Compound; Space group; Case; Functional; Formation energy E_f [eV]
TiNb3As7Se; Pm; neutral Se vacancy, Se-rich; ML-DFT (r2SCAN); 3.15
orthorhombic Ba3Pt3Zn8; Immm; neutral Pt vacancy, Pt-rich; ML-DFT (r2SCAN); 1.80
ScCr6Te8; R-3; neutral Te vacancy, Te-rich; ML-r2SCAN+rVV10; 2.35
orthorhombic V3W3B8; Pmm2; neutral vanadium vacancy, V-rich; ML-DFT (r2SCAN); 1.74
orthorhombic AsGaS3; Ama2; neutral S vacancy, S-rich; ML-HSE06+D3; 1.44
hexagonal ScMo2AlTe2; P63/mmc; neutral Te vacancy, Te-rich; ML-DFT (r2SCAN); 2.88
rhombohedral Cd3Ga2Se6; R3; neutral Se vacancy, Se-rich; ML-DFT (r2SCAN); 2.20
Fe3VSe4; P-4; neutral V vacancy, V-rich; ML-r2SCAN+rVV10; 2.39
cubic Zr6Cu7Pt16; Fm-3m; neutral Zr vacancy, Zr-rich; ML-DFT (r2SCAN); 3.93
orthorhombic BaGeN2; Cmce; neutral Ge vacancy, Ge-rich; ML-DFT (r2SCAN); 4.82
cubic HfScMnIr; F-43m; neutral Ir vacancy, Ir-rich; ML-DFT (r2SCAN); 3.16
tetragonal CdZnSi2As4; I-4; neutral As vacancy, As-rich; ML-DFT (r2SCAN); 2.66
tetragonal CdZnSiS4; I-4; neutral S vacancy, S-rich; ML-r2SCAN+rVV10; 2.94
Sc3Mn2Ga9; Immm; neutral Sc vacancy, Sc-rich; ML-DFT (r2SCAN); 2.44
monoclinic V3O2Te4; C2/m; neutral O vacancy, O-rich; ML-DFT (r2SCAN); 4.14
HfZr2Ge3O12; I41md; neutral Zr vacancy, Zr-rich; ML-r2SCAN+U; 16.46
orthorhombic Cl2MgInF7; Imma; neutral In vacancy, In-rich; ML-DFT (r2SCAN); 9.89
cubic Sr3GeO; Pm-3m; neutral O vacancy, O-rich; ML-r2SCAN+rVV10; 7.22
cubic Y3TeC; Pm-3m; neutral Te vacancy, Te-rich; ML-DFT (r2SCAN); 3.91
rhombohedral ScGeSe3; R-3; neutral Se vacancy, Se-rich; ML-HSE06+D3; 2.27
monoclinic BP4O7N3; Cc; neutral P vacancy, P-rich; ML-DFT (r2SCAN); 8.80
monoclinic Y5Ir2; C2/c; neutral Y vacancy, Y-rich; ML-DFT (r2SCAN); 2.32
triclinic Zr13Zn11Cu2Sn13; P1; neutral Zr vacancy, Zr-rich; ML-DFT (r2SCAN); 1.08